Calculated results with some random noise added

Calculations on Y$_{La}$–V$_{La}$ in hexagonal lanthanum sesquioxide with approximate HSE06 hybrid DFT yield a binding energy (positive if bound) for Y$_{La}$[0] + V$_{La}$[3−] → (Y$_{La}$–V$_{La}$)[3−] of 0.24 eV.
Calculations on Ca$_{Zr}$–N$_{O}$ in monoclinic zirconium(IV) oxide with approximate HSE06 hybrid DFT (remark: Ca_Zr–N_O(-1) has rearranged away from the named sites; the host may rearrange around Ca_Zr–N_O(-1)) yield a binding energy (positive if bound) for Ca$_{Zr}$[2−] + N$_{O}$[+] → (Ca$_{Zr}$–N$_{O}$)[−] of 1.18 eV.
Calculations on Al$_{Si}$–N$_{O}$ in zircon (ZrSiO$_{4}$) with approximate HSE06 hybrid DFT (remark: the host may rearrange around Al_Si–N_O(+2)) yield a binding energy (positive if bound) for Al$_{Si}$[−] + N$_{O}$[3+] → (Al$_{Si}$–N$_{O}$)[2+] of 3.73 eV.
With approximate HSE06 hybrid DFT, we obtain for Ga$_{Ge}$–F$_{i}$ in germanium (Ge) a binding energy (positive if bound) for Fermi energy at the conduction band edge of -0.04 eV.
Calculations on Cl$_{S}$–V$_{S}$ in molybdenite (moly disulfide) in P6$_{3}$/mmc with approximate HSE06 hybrid DFT yield a binding energy (positive if bound) for neutral defects of 0.61 eV.
With approximate HSE06 hybrid DFT, we obtain for Ge$_{Ga}$–V$_{Ga}$ in β-gallium sesquioxide (remark: v_Ga can rearrange into a lower defect) a binding energy (positive if bound) for Ge$_{Ga}$[+] + V$_{Ga}$[3−] → (Ge$_{Ga}$–V$_{Ga}$)[2−] of 1.87 eV.
Calculations on C$_{Si}$–Sb$_{Si}$ in zinc-blende GeSi (chemically ordered alloy) with approximate HSE06 hybrid DFT (remark: C_Si–Sb_Si(+1) can rearrange into a lower defect; C_Si(0) can rearrange into a lower defect) yield a binding energy (positive if bound) for neutral defects of -0.15 eV.
With approximate HSE06 hybrid DFT, we obtain for V$_{Al}$–V$_{O}$ in sapphire (aluminum(III) oxide) (remark: the host may rearrange around v_Al–v_O(-3); v_Al can rearrange into a lower defect) a binding energy (positive if bound) for V$_{Al}$[3−] + V$_{O}$[0] → (V$_{Al}$–V$_{O}$)[3−] of 0.03 eV.
Calculations on F on O's site next to Zn on Sn's site in rutile SnO2 in P42/mnm with approximate HSE06 hybrid DFT (remark: the host may rearrange around Zn_Sn(+2)) yield a binding energy (positive if bound) for Fermi energy at the valence band edge of -0.14 eV.
With approximate HSE06 hybrid DFT, we obtain for Si$_{B}$–Si$_{B}$ in cubic boron nitride (BN) in F$\bar{4}$3m a binding energy (positive if bound) for Si$_{B}$[+] + Si$_{B}$[+] → (Si$_{B}$–Si$_{B}$)[2+] of -0.73 eV.
Calculations on Al$_{In}$–Zn$_{In}$ in bixbyite diindium trioxide in Ia$\bar{3}$ with approximate HSE06 hybrid DFT (remark: the host may rearrange around Al_In–Zn_In(+1); the host may rearrange around Zn_In(+1)) yield a binding energy (positive if bound) for Al$_{In}$[0] + Zn$_{In}$[+] → (Al$_{In}$–Zn$_{In}$)[+] of 0.16 eV.
With approximate HSE06 hybrid DFT, we obtain for N on O's site next to a vacancy of Ga in InGaZnO4 in P2/m (an ordered alloy) (remark: the host may rearrange around N_O–v_Ga(0); the host may rearrange around v_Ga(0); v_Ga can rearrange into a lower defect) a binding energy (positive if bound) for N$_{O}$[0] + V$_{Ga}$[0] → (N$_{O}$–V$_{Ga}$)[0] of 3.12 eV.